Estimates for ideal, clean interfaces

compound & theory & remark & result \\
\hline
Pm-3m YbIn(110) on F-43m TbNiSb(110) & ML-r²SCAN+rVV10 & this method failed a lab check: work of separation & work per unit area to separate the interface into two free surfaces 1.83 J m-2 \\
cubic CrN(100)/monoclinic CaGa$_{4}$O$_{7}$(100) stack & ML-r²SCAN+rVV10 & - & work per unit area to separate the interface into two free surfaces 2.48 J m-2 \\
Rh(001) on Sn-ended CaSnO3(010) (orthorhombic perovskite structure) & ML-r²SCAN+rVV10 & this method failed a lab check: a work of adhesion's change between two substrates & reversible work per unit area to separate the interface into two free surfaces 2.44 J m-2 \\
Pnnm InS(010) on Fd-3m ZnAl2O4(110) & ML-r²SCAN+rVV10 & - & work per unit area to separate the interface into two free surfaces 1.09 J m-2 \\
P63/mmc CrSb(0001) on P-3m1 Zr5Te6(11-20) & ML-r²SCAN+rVV10 & - & work per unit area to separate the interface into two free surfaces 1.78 J m-2 \\
cubic CsF(100)/rhombohedral KNdS$_{2}$(10$\bar{1}$1) stack & ML-r²SCAN+rVV10 & - & work per unit area to separate the interface into two free surfaces 0.36 J m-2 \\
orthorhombic ScGe(001)/face-centered cubic Ni(110) stack & ML-r²SCAN+rVV10 & - & work per unit area to separate the interface into two free surfaces 3.32 J m-2 \\
cubic YB$_{6}$(111)/cubic SrHg(111) stack & ML-r²SCAN+rVV10 & - & work per unit area to separate the interface into two free surfaces 1.52 J m-2 \\
cubic TiC(100)/trigonal Ta$_{2}$C(10$\bar{1}$0) stack & ML-r²SCAN+rVV10 & - & work per unit area to separate the interface into two free surfaces 4.79 J m-2 \\
cubic ThN(111)/Fe2P-type Pd$_{2}$Si(0001) stack & ML-r²SCAN+rVV10 & - & work per unit area to separate the interface into two free surfaces 4.25 J m-2 \\
cubic ScAl$_{3}$(100)/cubic Nb$_{3}$Pt(100) stack & ML-r²SCAN+rVV10 & - & work per unit area to separate the interface into two free surfaces 3.81 J m-2 \\
C2/m NbSb2(20-1) on I4/mmm TiGa3(101) & ML-r²SCAN+rVV10 & - & work per unit area to separate the interface into two free surfaces 2.13 J m-2 \\
rutile-type RuO$_{2}$(100)/cubic RuAl(100) stack & ML-r²SCAN+rVV10 & - & work per unit area to separate the interface into two free surfaces 3.73 J m-2 \\
tetragonal HfSiS(001)/cubic Ge(100) stack & ML-r²SCAN+rVV10 & this method failed a lab check: work of separation & work per unit area to separate the interface into two free surfaces 0.76 J m-2 \\
tetragonal Ta$_{2}$Si(101)/cubic MgPd(111) stack & ML-r²SCAN+rVV10 & - & work per unit area to separate the interface into two free surfaces 3.48 J m-2 \\
tetragonal Ti$_{4}$O$_{5}$(100)/tetragonal Nb$_{4}$O$_{5}$(101) stack & ML-r²SCAN+rVV10 & - & work per unit area to separate the interface into two free surfaces 3.01 J m-2 \\
Fd-3m LaNi2(111) on R-3m Bi2Te3(0001) & ML-r²SCAN+rVV10 & this method failed a lab check: work of separation & work per unit area to separate the interface into two free surfaces 1.58 J m-2 \\
Ccce AuSn4(010) on I4/mmm ZrH2(112) & ML-r²SCAN+rVV10 & - & work per unit area to separate the interface into two free surfaces 1.67 J m-2 \\
H-phase Ti$_{2}$AlN(0001)/SiO$_{2}$(001) [P4$_{1}$2$_{1}$2] stack & ML-r²SCAN+rVV10 & this method failed a lab check: work of separation & work per unit area to separate the interface into two free surfaces 3.13 J m-2 \\
tetragonal Sn(100)/oP$_{10}$-CrB$_{4}$(101) stack & ML-r²SCAN+rVV10 & - & work per unit area to separate the interface into two free surfaces 1.76 J m-2 \\
tetragonal Rb$_{2}$HgO$_{2}$(101)/trigonal Li$_{2}$CeP$_{2}$(0001) stack & ML-r²SCAN+rVV10 & - & work per unit area to separate the interface into two free surfaces 0.62 J m-2 \\
cubic NaBr(100)/cubic RbH(110) stack & ML-r²SCAN+rVV10 & - & work per unit area to separate the interface into two free surfaces 0.33 J m-2 \\
tetragonal Ta$_{2}$B(101)/cubic LiZn(111) stack & ML-r²SCAN+rVV10 & - & work per unit area to separate the interface into two free surfaces 2.87 J m-2 \\
cubic NdB$_{6}$(111)/cubic LaB$_{6}$(111) stack & ML-r²SCAN+rVV10 & - & work per unit area to separate the interface into two free surfaces 2.98 J m-2 \\